# Properties predicted by machine learning for real and hypothetical materials (not calculations)

PdCrMnGa (F-43m) by ML-r²SCAN -> reflectance at a wavelength of 650 nm 44.8 %
Ca₃PrFe₃Se₇F₄ (P1̄) by ML-r2SCAN+rVV10 and r2SCAN -> conduction-band polaron binding energy 66 meV
Yb₉Al₅B₄₀ (P4/nmm) by ML-r²SCAN -> elastic stiffness constant C33 343 GPa
Ba₅Si₈O₂₁ (C2/c) by ML-r²SCAN -> average sound speed v_avg 3.20 km/s
Nb₃ZrPt₂ (Pmma) by ML-r²SCAN -> smallest principal plasma frequency 2.87 eV
CsS (Iba2), (010) surface plane, from the bulk band edges by ML-HSE -> electron affinity 0.86 eV
SrPdZn₂Ge (Imm2) by ML-r²SCAN -> DOS(EF) 0.431 per eV per atom
VCrGeO₆ (Cmm2) by ML-r2SCAN+U -> predicted hydrostatic deformation potential of the gap (dE_g/dlnV) 2.72 eV
potassium trifluoroferrate(II) (Cmcm) by ML-r2SCAN+U -> vibrational free energy F_vib at T = 50 K 40.7 meV/atom
Li₂ScGaF₈ (I2₁2₁2₁) by ML-r2SCAN shifted to the HSE06 gap -> static electronic birefringence 0.0140
Y3Sn6N11 (P4bm) by ML-r²SCAN -> vibrational free energy F_vib at T = 298 K 36 meV/atom
Mg₁₂Sn (I4/mmm) by ML-r²SCAN -> cohesive energy 1.86 eV/atom